Please note that all values here are machine-learned estimates of the indicated method's results, not actual calculations or measurements. Some random noise has been added.

In ML-estimated HSE06 hybrid DFT, the binding energy Eb for neutral pair from neutral constituents (energy released on pairing) associated with a complex of substitutional hydrogen on the oxygen site and silver at an interstitial site in wurtzite BeO is 6.82 eV.
With exchange and correlation described by ML-estimated HSE06 hybrid DFT, the binding energy Eb for neutral pair from neutral constituents (positive if bound) for a complex of F at the Si position and Zr at the Si position in zincblende SiGe (ordered alloy structure) is 1.55 eV.
According to ML-estimated HSE06 hybrid DFT, the binding energy (neutral pair from neutral constituents, positive = bound) for the (Fe_Si + Niᵢ) complex in diamond cubic elemental silicon equals about 1.6 eV.
Based on ML-estimated r2SCAN meta-GGA, the segregation energy per dopant atom for NbAl3 on Si (111) with substitutional Bi at the interface (remark: an idealized interface) is estimated at -1.0 eV.
Here the binding energy (positive if they attract) (between neutral defects) for Ta substituting for Si adjacent to Ca substituting for Si in zinc blende Si$_{0.5}$Ge$_{0.5}$ (an ordered alloy) is given by ML-estimated HSE06 hybrid DFT as 1.1 eV.
ML-estimated HSE06 hybrid DFT puts the E_b (positive if bound) for neutral pair from neutral constituents for the C–Mo complex (Cᵢ–Moᵢ) in diamond-cubic germanium at about 2.04 eV.
For a pair made of niobium in an interstitial position and boron in an interstitial position in C-type Y₂O₃, the complex binding energy (neutral pair from neutral constituents, > 0 is attractive) expected from ML-estimated HSE06 hybrid DFT is 2.4 eV.
The E_b for neutral pair from neutral constituents (positive means attraction) for the Ta(Si)-Ni(i) associate in zinc-blende SiGe (chemically ordered alloy), according to ML-estimated HSE06 hybrid DFT, is 1.05 eV.
The ML-estimated r2SCAN meta-GGA data give the work of separation after relaxation for the Al (111)-on-rock salt-type LiF (001) interface carrying C at an areal density of 8.1 nm^-2 (remark: not checked against measurements) as 0.59 J/m².
In the case of the (Al_{Ge} + Hf_{Ge}) complex in diamond-cubic Ge (Fd-3m, #227), the binding energy (neutral defects, energy released on pairing) from ML-estimated HSE06 hybrid DFT is -0.3 eV.
For reference, the ML-estimated HSE06 hybrid DFT binding energy of the complex (energy cost of separating the pair) for neutral pair from neutral constituents for the Au-Y pair (Au(i)–Y(Ge)) in zinc-blende SiGe (F-43m, ordered mixed crystal) is 3.0 eV.
